Surrogate-model predictions

| Compound | Symmetry | Case | Functional | Remark | Result |
|---|---|---|---|---|---|
| orthorhombic NiSi | Pnma | hydrogen interstitial migration | ML-predicted r²SCAN | - | migration barrier 0.43 eV |
| cubic BAs | F-43m | complex of a rhenium substitutional on boron and a selenium substitutional on arsenic (Re_B–Se_As) | ML-HSE | - | binding energy (positive if they attract) (between neutral defects) 0.9 eV |
| wurtzite GaN | - | complex of a niobium substitutional on gallium and a tantalum substitutional on gallium (Nb_Ga–Ta_Ga) | ML-HSE | - | binding energy (positive if they attract) (Nb_Ga(+1) + Ta_Ga(+1) → Nb_Ga–Ta_Ga(+2)) 0.32 eV |
| zincblende InP | F-43m | migration of the W_In–Vac_In pair, charge state -2 | surrogate HSE | - | migration barrier 2.3 eV |
| α-Al2O3 | R-3c | complex of a silicon substitutional on aluminum and the sodium interstitial (Si_Al–Na_i) | surrogate HSE | - | binding energy (positive if they attract) (Si_Al(-1) + Na_i(+1) → Si_Al–Na_i(0)) 1.37 eV |
| ordered Hf0.5Zr0.5O2 | Pc | complex of an aluminum substitutional on hafnium and a zinc substitutional on zirconium (Al_Hf–Zn_Zr), an ordered alloy | ML-predicted HSE | shallow levels aren't counted | transition level above valence band (+1/0) 0.61 eV |
| 4H-SiC | P63mc | nitrogen interstitial migration, charge state +1 | estimated r²SCAN | - | migration barrier 2.49 eV |
| cassiterite (SnO2) | - | complex of a carbon substitutional on oxygen and a nitrogen substitutional on oxygen (C_O–N_O) | ML-predicted HSE | shallow levels aren't counted | transition level below conduction band (+5/+3) 1.64 eV |
| MgO | Fm-3m | complex of a beryllium substitutional on magnesium and a titanium substitutional on magnesium (Be_Mg–Ti_Mg) | estimated HSE | - | binding energy (positive if they attract) (Be_Mg(0) + Ti_Mg(0) → Be_Mg–Ti_Mg(0)) 0.44 eV |
| rutile TiO2 | P42/mnm | migration of the Ta_Ti–Vac_Ti pair, charge state -3 | estimated r²SCAN | - | migration barrier 2.42 eV |
| polar orthorhombic HfO2 | Pca21 | complex of a vacant oxygen site and the potassium interstitial (Vac_O–K_i) | ML-predicted HSE | shallow levels aren't counted | transition level above valence band (+3/+1) 3.56 eV |
| ZnGaInO4 | P2/m | complex of a silicon substitutional on indium and a vacant oxygen site (Si_In–Vac_O), an ordered alloy | estimated HSE | - | binding energy (positive if they attract) (between neutral defects) -0.22 eV |
| Si | Fd-3m | Al migration by the interstitial mechanism, diamond-cubic, charge -1 | surrogate r²SCAN | - | migration barrier 0.97 eV |
| zinc-blende ZnS | F-43m | F on S's site next to interstitial H | ML-estimated HSE | shallow levels aren't counted | transition level below conduction band (+2/0) 1.98 eV |
| monoclinic ZrO2 | - | complex of a rhenium substitutional on zirconium and the potassium interstitial (Re_Zr–K_i) | ML-estimated HSE | shallow levels aren't counted | transition level above valence band (-1/-2) 5.13 eV |
| C | Fd-3m | Pd on C's site next to Sb on C's site | ML-estimated HSE | - | binding energy (positive if they attract) (between neutral defects) 4.11 eV |